None of the values below was calculated or measured; each is a machine-learned estimate of what the named method would yield. Some random noise has been added.

For reference, the surrogate r2SCAN segregation energy per atom (most stable interface position minus a position inside the semiconductor) for a single Cr interstitial at the junction of amorphous HfO1.22N0.52 and SiGe(001) (remark: an idealized interface; a learned potential made the glass) is -0.7 eV.
The value we adopt for the surrogate r2SCAN interfacial segregation energy (energy at the preferred interface site, taking the semiconductor interior as zero) of Se on the Si sublattice placed at the MoAl5 (relaxed from COD 1522874)-on-Si(111) interface (remark: an idealized interface) is -1.15 eV.
The short answer is that the surrogate r2SCAN energy of segregation (dopant at the optimal interface site minus dopant in the semiconductor) for the Ta_i defect at the plane of contact between Cr3Ge and Ge(111) (remark: an idealized interface) is -3.6 eV.
The solute segregation energy (energy with the dopant at its preferred interface site less that with it in the semiconductor) obtained with surrogate r2SCAN for the Na_i defect at the interface that Si(110) forms with Ni3Ge (Cu3Au type) (remark: an idealized interface) is -1.4 eV.
The surrogate r2SCAN data give the segregation energy (negative when the best interface site is more stable than a site inside the semiconductor) for an extra Zn atom between lattice sites at the junction of Pb and SiGe(110) (remark: an idealized interface) as about -2.10 eV.
